A fitted model's guesses for real and hypothetical materials (not first-principles results).

Formula & Method & Remark & Result \\
\hline
interface of β-(Al$_{x}$Ga$_{1-x}$)$_{2}$O$_{3}$ (x = 0.375) with β-(In$_{x}$Ga$_{1-x}$)$_{2}$O$_{3}$ (x = 0.125), ($\bar{2}$01) orientation, at the in-plane lattice constant of β-Al$_{0.25}$Ga$_{1.75}$O$_{3}$ & an ML model of a dielectric-dependent hybrid+SOC & this method failed a lab check & hole barrier from β-Al$_{0.75}$Ga$_{1.25}$O$_{3}$ into β-In$_{0.25}$Ga$_{1.75}$O$_{3}$ -0.26 eV \\
interface of LaScO$_{3}$ with K$_{0.5}$Na$_{0.5}$Nb$_{0.5}$Sb$_{0.5}$O$_{3}$, (001) orientation, at the in-plane lattice constant of LaAl$_{0.5}$Sc$_{0.5}$O$_{3}$ & an ML model of a dielectric-dependent hybrid+SOC & this method failed a lab check & hole barrier from LaScO$_{3}$ into K$_{0.5}$Na$_{0.5}$Nb$_{0.5}$Sb$_{0.5}$O$_{3}$ 0.47 eV \\
SrSn0.5Ti0.5O3/K0.5Ag0.5Ta0.5Sb0.5O3 on Ca0.5Pb0.5ZrO3(001) & an ML model of a dielectric-dependent hybrid+SOC & this method failed a lab check & hole barrier from SrSn$_{0.5}$Ti$_{0.5}$O$_{3}$ into K$_{0.5}$Ag$_{0.5}$Ta$_{0.5}$Sb$_{0.5}$O$_{3}$ -0.16 eV \\
interface of β-Al$_{x}$In$_{1-x}$GaO$_{3}$ (x = 0.5) with β-(Al$_{x}$Ga$_{1-x}$)$_{2}$O$_{3}$ (x = 0.625), (001) orientation, at the in-plane lattice constant of β-Ga$_{2}$O$_{3}$ & an ML model of a dielectric-dependent hybrid+SOC & this method failed a lab check & hole barrier from β-Al$_{0.5}$In$_{0.5}$GaO$_{3}$ into β-Al$_{1.25}$Ga$_{0.75}$O$_{3}$ 0.43 eV \\
La0.5Y0.5Al0.5Ga0.5O3/LaSc0.75Y0.25O3 on Sr0.5Pb0.5SnO3(001) & an ML model of a dielectric-dependent hybrid+SOC & this method failed a lab check & hole barrier from La$_{0.5}$Y$_{0.5}$Al$_{0.5}$Ga$_{0.5}$O$_{3}$ into LaSc$_{0.75}$Y$_{0.25}$O$_{3}$ -0.06 eV \\
interface of NaSbO$_{3}$ with CaSnO$_{3}$, (001) orientation, at the in-plane lattice constant of NaSbO$_{3}$ & an ML model of a dielectric-dependent hybrid+SOC & this method failed a lab check & hole barrier from NaSbO$_{3}$ into CaSnO$_{3}$ -0.24 eV \\
interface of Ba$_{0.5}$Pb$_{0.5}$Zr$_{0.5}$Sn$_{0.5}$O$_{3}$ with AgNbO$_{3}$, (001) orientation, at the in-plane lattice constant of SrTiO$_{3}$ & an ML model of a dielectric-dependent hybrid+SOC & this method failed a lab check & hole barrier from Ba$_{0.5}$Pb$_{0.5}$Zr$_{0.5}$Sn$_{0.5}$O$_{3}$ into AgNbO$_{3}$ -0.39 eV \\
interface of Sr$_{x}$Pb$_{1-x}$ZrO$_{3}$ (x = 0.5) with PbSnO$_{3}$, (001) orientation, at the in-plane lattice constant of LaScO$_{3}$ & an ML model of a dielectric-dependent hybrid+SOC & this method failed a lab check & hole barrier from Sr$_{0.5}$Pb$_{0.5}$ZrO$_{3}$ into PbSnO$_{3}$ 0.37 eV \\
interface of β-(Al$_{x}$Ga$_{1-x}$)$_{2}$O$_{3}$ (x = 0.625) with β-Al$_{2}$O$_{3}$, ($\bar{2}$01) orientation, at the in-plane lattice constant of β-Al$_{0.5}$Ga$_{1.5}$O$_{3}$ & an ML model of a dielectric-dependent hybrid+SOC & this method failed a lab check & hole barrier from β-Al$_{1.25}$Ga$_{0.75}$O$_{3}$ into β-Al$_{2}$O$_{3}$ 0.17 eV \\
interface of β-Al$_{0.25}$In$_{0.5}$Ga$_{1.25}$O$_{3}$ with β-(In$_{x}$Ga$_{1-x}$)$_{2}$O$_{3}$ (x = 0.125), ($\bar{2}$01) orientation, at the in-plane lattice constant of β-Ga$_{2}$O$_{3}$ & an ML model of a dielectric-dependent hybrid+SOC & this method failed a lab check & hole barrier from β-Al$_{0.25}$In$_{0.5}$Ga$_{1.25}$O$_{3}$ into β-In$_{0.25}$Ga$_{1.75}$O$_{3}$ 0.23 eV \\
interface of LaScO$_{3}$ with PbTiO$_{3}$, (001) orientation, at the in-plane lattice constant of NdScO$_{3}$ & an ML model of a dielectric-dependent hybrid+SOC & this method failed a lab check & hole barrier from LaScO$_{3}$ into PbTiO$_{3}$ -1.14 eV \\
PbSnO3/BaTiO3 on SrTiO3(001) & an ML model of a dielectric-dependent hybrid+SOC & this method failed a lab check & hole barrier from PbSnO$_{3}$ into BaTiO$_{3}$ 0.27 eV \\
interface of SrZrO$_{3}$ with La$_{x}$Bi$_{1-x}$LuO$_{3}$ (x = 0.5), (001) orientation, at the in-plane lattice constant of KTa$_{0.75}$Nb$_{0.25}$O$_{3}$ & an ML model of a dielectric-dependent hybrid+SOC & this method failed a lab check & hole barrier from SrZrO$_{3}$ into La$_{0.5}$Bi$_{0.5}$LuO$_{3}$ -1.51 eV \\
interface of LaLuO$_{3}$ with SrHf$_{x}$Sn$_{1-x}$O$_{3}$ (x = 0.75), (001) orientation, at the in-plane lattice constant of Sr$_{0.5}$Pb$_{0.5}$HfO$_{3}$ & an ML model of a dielectric-dependent hybrid+SOC & this method failed a lab check & hole barrier from LaLuO$_{3}$ into SrHf$_{0.75}$Sn$_{0.25}$O$_{3}$ 0.93 eV \\
interface of β-(Al$_{x}$Ga$_{1-x}$)$_{2}$O$_{3}$ (x = 0.625) with β-Al$_{0.5}$In$_{0.25}$Ga$_{1.25}$O$_{3}$, (010) orientation, at the in-plane lattice constant of β-Al$_{0.5}$Ga$_{1.5}$O$_{3}$ & an ML model of a dielectric-dependent hybrid+SOC & this method failed a lab check & hole barrier from β-Al$_{1.25}$Ga$_{0.75}$O$_{3}$ into β-Al$_{0.5}$In$_{0.25}$Ga$_{1.25}$O$_{3}$ -0.18 eV \\
interface of KTaO$_{3}$ with NaSbO$_{3}$, (001) orientation, at the in-plane lattice constant of SrTiO$_{3}$ & an ML model of a dielectric-dependent hybrid+SOC & this method failed a lab check & hole barrier from KTaO$_{3}$ into NaSbO$_{3}$ 0.53 eV \\
interface of LaAl$_{x}$Lu$_{1-x}$O$_{3}$ (x = 0.25) with Ba$_{x}$Pb$_{1-x}$SnO$_{3}$ (x = 0.5), (001) orientation, at the in-plane lattice constant of SrTiO$_{3}$ & an ML model of a dielectric-dependent hybrid+SOC & this method failed a lab check & hole barrier from LaAl$_{0.25}$Lu$_{0.75}$O$_{3}$ into Ba$_{0.5}$Pb$_{0.5}$SnO$_{3}$ 0.47 eV \\
BaSnTe3/Sr0.5Pb0.5HfO3 on PrScO3(001) & an ML model of a dielectric-dependent hybrid+SOC & this method failed a lab check & hole barrier from BaSnTe$_{3}$ into Sr$_{0.5}$Pb$_{0.5}$HfO$_{3}$ -0.41 eV \\
interface of KTa$_{x}$Nb$_{1-x}$O$_{3}$ (x = 0.25) with PbSnO$_{3}$, (001) orientation, at the in-plane lattice constant of Ba$_{0.5}$Pb$_{0.5}$Zr$_{0.5}$Ge$_{0.5}$O$_{3}$ & an ML model of a dielectric-dependent hybrid+SOC & this method failed a lab check & hole barrier from KTa$_{0.25}$Nb$_{0.75}$O$_{3}$ into PbSnO$_{3}$ -0.30 eV \\
interface of β-(Al$_{x}$In$_{1-x}$)$_{2}$O$_{3}$ (x = 0.75) with β-(Al$_{x}$Ga$_{1-x}$)$_{2}$O$_{3}$ (x = 0.25), (001) orientation, at the in-plane lattice constant of β-Al$_{1.25}$In$_{0.25}$Ga$_{0.5}$O$_{3}$ & an ML model of a dielectric-dependent hybrid+SOC & this method failed a lab check & hole barrier from β-Al$_{1.5}$In$_{0.5}$O$_{3}$ into β-Al$_{0.5}$Ga$_{1.5}$O$_{3}$ -0.23 eV \\
interface of β-(Al$_{x}$Ga$_{1-x}$)$_{2}$O$_{3}$ (x = 0.375) with β-AlGaO$_{3}$, ($\bar{2}$01) orientation, at the in-plane lattice constant of β-AlIn$_{0.25}$Ga$_{0.75}$O$_{3}$ & an ML model of a dielectric-dependent hybrid+SOC & this method failed a lab check & hole barrier from β-Al$_{0.75}$Ga$_{1.25}$O$_{3}$ into β-AlGaO$_{3}$ 0.07 eV \\
PbZrO3/CaHfO3 on BiSc0.25In0.75O3(001) & an ML model of a dielectric-dependent hybrid+SOC & this method failed a lab check & hole barrier from PbZrO$_{3}$ into CaHfO$_{3}$ 1.11 eV \\
interface of BaHf$_{x}$Ti$_{1-x}$O$_{3}$ (x = 0.25) with BaZr$_{x}$Sn$_{1-x}$O$_{3}$ (x = 0.25), (001) orientation, at the in-plane lattice constant of BaSnO$_{3}$ & an ML model of a dielectric-dependent hybrid+SOC & this method failed a lab check & hole barrier from BaHf$_{0.25}$Ti$_{0.75}$O$_{3}$ into BaZr$_{0.25}$Sn$_{0.75}$O$_{3}$ 0.58 eV \\
interface of PbHfO$_{3}$ with NaNbO$_{3}$, (001) orientation, at the in-plane lattice constant of SrZr$_{0.75}$Sn$_{0.25}$O$_{3}$ & an ML model of a dielectric-dependent hybrid+SOC & this method failed a lab check & hole barrier from PbHfO$_{3}$ into NaNbO$_{3}$ 0.51 eV \\